Compound & Space group & System & Theory & Remark & Result \\
\hline
lanthanum hafnium bismuth antimonide La₂Hf₁₀Bi₂Sb & R3m & - & ML-r²SCAN & - & ΔHf -0.24 eV/atom \\
interface of β-Al₁.₂₅In₀.₅Ga₀.₂₅O₃ with β-(AlₓGa₁₋ₓ)₂O₃ (x = 0.75), (001) orientation, at the in-plane lattice constant of β-AlGaO₃ & - & - & an ML model of a dielectric-dependent hybrid + spin-orbit coupling & this method failed a lab check & CBO (β-Al₁.₅Ga₀.₅O₃ relative to β-Al₁.₂₅In₀.₅Ga₀.₂₅O₃) 1.00 eV \\
Nb12InCo3Sn3Au15 & P4/mmm & - & ML-r²SCAN & - & ΔHf -0.18 eV/atom \\
monolayer ZrSe3 on Sb(01-12) & - & - & ML-r2SCAN+rVV10 & - & work per unit area to rigidly separate the interface 0.47 J/m^2 \\
rhenium diboride/cadmium sulfide (000-1) metal-semiconductor junction & - & - & ML-r2SCAN with HSE06 band edges & this method failed a lab check & electron Schottky barrier 0.35 eV \\
LiMnFeAgN2 & P63/mmc & - & ML-r²SCAN & - & ΔHf -0.29 eV/atom \\
interface of β-(AlₓGa₁₋ₓ)₂O₃ (x = 0.375) with β-(AlₓGa₁₋ₓ)₂O₃ (x = 0.625), (001) orientation, at the in-plane lattice constant of β-Ga₂O₃ & - & - & an ML model of a dielectric-dependent hybrid + spin-orbit coupling & this method failed a lab check & CBO (β-Al₁.₂₅Ga₀.₇₅O₃ relative to β-Al₀.₇₅Ga₁.₂₅O₃) 0.46 eV \\
CrN2 & P-6m2 & Cl on N's site & an ML model of the study of a defect (r2SCAN, against HSE06's band edges) & further charges may be stable & mid-gap defect formation energy in the most favourable chemical-potential limit 7.16 eV \\